BaZrTeO6 (space group P-31c, #163) by ML-r2SCAN and HSE06 -> integrated intensity of the strongest infrared absorption band 2257 km/mol
Mg3ZnTe4 (space group P-4m2, #115) by ML-r2SCAN+rVV10 and r2SCAN -> integrated intensity of the strongest infrared absorption band 617 km/mol
K2Li2GeO4 (space group P-1, #2) by ML-r²SCAN -> integrated intensity of the strongest infrared absorption band 511 km/mol
SrY2CuO5 (space group Pnma) by ML-r2SCAN and HSE06 -> integrated intensity of the strongest infrared absorption band 1098 km/mol
Ba2Ti3P2O12 (space group I4/mmm, #139) by ML-r2SCAN+U and HSE06 -> integrated intensity of the strongest infrared absorption band 5042 km/mol
Mn2Au2O7 (space group Fd-3m, #227) by ML-r2SCAN+U and HSE06 -> integrated intensity of the strongest infrared absorption band 5801 km/mol
CaSi2B2O8 (space group Pnma) by ML-r²SCAN -> integrated intensity of the strongest infrared absorption band 1625 km/mol
Y2MnSiO6 (space group P21/c, #14) by ML-r2SCAN+U and HSE06 -> integrated intensity of the strongest infrared absorption band 1148 km/mol
Sr5Na2O8 (space group I4/mmm, #139) by ML-r²SCAN -> integrated intensity of the strongest infrared absorption band 1596 km/mol
CsAgInF6 (space group C2, #5) by ML-r2SCAN and HSE06 -> integrated intensity of the strongest infrared absorption band 432 km/mol
Zn4TeSe2S (space group I-42m, #121) by ML-r²SCAN -> integrated intensity of the strongest infrared absorption band 517 km/mol
LiTl2Mo2F11 (space group P21, #4) by ML-r2SCAN+U and HSE06 -> integrated intensity of the strongest infrared absorption band 776 km/mol